- non-crystalline Si<sub>20.8</sub>Y<sub>17</sub>Ca<sub>4.7</sub>O<sub>28.7</sub>N<sub>28.7</sub>: ML-r2SCAN+rVV10 (remark: a learned potential made the glass) formation energy -2.4 eV atom⁻¹
- amorphous Ta36Si30Ag14Se20: ML-r2SCAN+rVV10 (remark: a learned potential made the glass) formation energy -0.2 eV atom⁻¹
- non-crystalline Al<sub>22.4</sub>Y<sub>10.6</sub>Nb<sub>4.9</sub>O<sub>62</sub>: ML-r2SCAN+rVV10 (remark: a learned potential made the glass) formation energy -3.4 eV atom⁻¹
- non-crystalline Si<sub>35</sub>Al<sub>5.7</sub>O<sub>20.8</sub>N<sub>38.5</sub>: ML-r2SCAN+rVV10 (remark: a learned potential made the glass) formation energy -1.7 eV atom⁻¹
- amorphous cobalt-iron-boron (62 at.% Co, 20 at.% Fe and 18 at.% B): ML-r²SCAN (remark: a learned potential made the glass) formation energy 0.0 eV atom⁻¹
- non-crystalline hafnium-tellurium-selenium-sulfur (28 at.% Hf, 25 at.% Te, 11 at.% Se and 36 at.% S): ML-r2SCAN+rVV10 (remark: a learned potential made the glass) formation energy -1.1 eV atom⁻¹
- amorphous molybdenum-niobium-titanium (46 at.% Mo, 35 at.% Nb and 19 at.% Ti): ML-r²SCAN (remark: a learned potential made the glass) formation energy 0.2 eV atom⁻¹
- non-crystalline aluminum-carbon-hydrogen (25 at.% Al, 66 at.% C and 9 at.% H, mass density 2.484 g cm⁻³): ML-r2SCAN+rVV10 (remark: a learned potential made the glass) formation energy 0.3 eV atom⁻¹
- non-crystalline BCN:H (54 at.% B, 18 at.% C, 13 at.% N and 15 at.% H, mass density 1.759 g cm⁻³): ML-r2SCAN+rVV10 (remark: a learned potential made the glass) formation energy -0.1 eV atom⁻¹
- amorphous iron-cobalt-boron (38 at.% Fe, 25 at.% Co and 37 at.% B): ML-r²SCAN (remark: a learned potential made the glass) formation energy 0.0 eV atom⁻¹
- non-crystalline nickel-boron (54 at.% Ni and 46 at.% B, mass density 2.421 g cm⁻³): ML-r2SCAN+rVV10 (remark: a learned potential made the glass) formation energy 0.1 eV atom⁻¹
- amorphous Sn68In26Si6 oxide: ML-r2SCAN+rVV10 (remark: a learned potential made the glass) formation energy -1.8 eV atom⁻¹